# Properties predicted by machine learning for materials that may not exist (not simulated directly)

- orthorhombic ScGe (010) deposited on TiSi2-type RuAl2 (101): ML-r²SCAN+rVV10 with HSE06 band edges (remark: this method failed a lab check) electron barrier height 0.81 eV
- orthorhombic Ta5B6 (111) deposited on SnSe (100) [Pnma]: ML-r²SCAN+rVV10 with HSE06 band edges (remark: this method failed a lab check) electron barrier height 0.20 eV
- CsCl-type PrCd (100) deposited on rhombohedral RbLaS2 (0001): ML-r²SCAN+rVV10 with HSE06 band edges (remark: this method failed a lab check; 4f levels left out) electron barrier height 2.16 eV
- fcc Pb (110) deposited on zinc-blende ZnTe (110): ML-r²SCAN+rVV10 with HSE06 band edges (remark: this method failed a lab check) electron barrier height 1.32 eV